Estimates for ideal, clean interfaces

P42/nmc ZrO2(001) on P63mc CdSe(10-10) was studied in ML-r2SCAN+rVV10, where its work per unit area to separate the interface into two free surfaces equals 0.8 J/m2. Within ML-r2SCAN+rVV10, Pb$_{2}$OClF (010)/SrTiO$_{3}$ (100) is found to have a work per unit area to separate the interface into two free surfaces of 0.4 J/m2.